# Surrogate-model predictions (not simulated directly)

## CaAu6Si2 [P4mm]
ML-DFT (r2SCAN) results
plasma energy: 5.4 eV

## HgCu2F8 [C2]
ML-DFT (r2SCAN) results
remark: without LO-TO splitting
highest-frequency Γ mode without LO–TO splitting: 631 cm⁻¹

## orthorhombic Sr3GeO (100)/perovskite CaSnO3 (001)
ML-r2SCAN+rVV10 results
remark: this method failed a lab check
ideal work of separation: 1.6 J/m²

## Sc3Ta2Pb2B8 [Immm]
ML-DFT (r2SCAN) results
formation energy from the elements: -0.7 eV atom⁻¹

## amorphous Al0.49Hf0.34Si0.17O1.76
ML-r2SCAN+rVV10 results
remark: a learned potential made the glass
energy of formation ΔEf: -3.3 eV atom⁻¹

## Al0.1875Ga0.8125As0.9375Sb0.0625/AlP on GaAs(001)
ML-HSE06 + spin-orbit coupling results
remark: this method failed a lab check
conduction band offset ΔEc (positive if lower in the first layer): -0.5 eV

## amorphous Sr0.44Al0.39Si0.17O1.36
ML-hybrid DFT (HSE06) results
remark: a learned potential made the glass
predicted bandgap with tail states: 4.9 eV

## ScCuSeS [P2_1/m], at 300 kelvin
ML-r2SCAN+rVV10 results
lattice contribution to thermal conductivity in the isotopically pure limit: 2.9 W m⁻¹ K⁻¹

## Sc3NdCs4Te8 [R-3m], neutral Sc vacancy (V_Sc), Sc-rich
ML-r2SCAN+rVV10 results
energy of formation: 6.0 eV

## (210) ScF3 surface [Pm-3m]
ML-r2SCAN+rVV10 results
ionization energy: 9.7 eV

## monolayer SnO on Ta(111)
ML-r2SCAN+rVV10 with HSE06 band edges results
remark: this method failed a lab check
n-type Schottky barrier: 1.8 eV

## zinc-blende ZnTe (110)/tetragonal KN3 (112)
ML-r2SCAN+rVV10 results
remark: this method failed a lab check
ideal work of separation: 0.4 J/m²

## Ba3V2O8 [R-3m], F on O's site, in the growth that favours it most
ML-r2SCAN with HSE06 band edges results
remark: further charges may be stable
formation energy ΔEf with the Fermi level at the center of the bandgap: 0.0 eV

## bilayer GeBi2Se4
ML-r2SCAN+rVV10 results
remark: this method failed a lab check
W_sep: 0.30 J/m²

## NaRb3K2Cl6 [C2/c]
ML-r2SCAN+rVV10 results
electron effective mass: 0.4 m_0

## orthorhombic SnS (100)/tetragonal Ta2Ni (110)
ML-r2SCAN+rVV10 results
remark: this method failed a lab check
ideal work of separation: 3.1 J/m²